Machine-learning estimates, not calculations

{"compound": "NiSb(0001) [P63/mmc]/Cs2PtCl6(110) [Fm-3m]", "method": "ML-estimated r2SCAN+rVV10", "remark": "this method failed a lab check: work of separation", "work of separation [J/m²]": 1.04}
{"compound": "Ga(001) [Cmce]/ZrSe2(0001) [P-3m1]", "method": "ML-estimated r2SCAN+rVV10", "remark": "this method failed a lab check: work of separation", "work of separation [J/m²]": 0.51}
{"compound": "V(110) [Im-3m]/As(0001) [R-3m]", "method": "ML-estimated r2SCAN+rVV10", "work of separation [J/m²]": 2.63}
{"compound": "Ga(111) [Cmce]/HfB2(11-20) [P6/mmm]", "method": "ML-estimated r2SCAN+rVV10", "work of separation [J/m²]": 3.01}
{"compound": "Re(0001) [P63/mmc]/Ba2NF(10-14) [R-3m]", "method": "ML-estimated r2SCAN+rVV10", "remark": "this method failed a lab check: work of separation", "work of separation [J/m²]": 1.44}
{"compound": "Fm-3m Ac(111) on C2/m Gd3BiO3(20-1)", "method": "ML-estimated r2SCAN+rVV10", "remark": "this method failed a lab check: work of separation", "work of separation [J/m²]": 2.11}
{"compound": "WN(10-10) [P-6m2]/Ti3Al(10-10) [P63/mmc]", "method": "ML-estimated r2SCAN+rVV10", "work of separation [J/m²]": 3.66}
{"compound": "WSi2(110) [I4/mmm]/NaF(100) [Fm-3m]", "method": "ML-estimated r2SCAN+rVV10", "remark": "this method failed a lab check: work of separation", "work of separation [J/m²]": 0.56}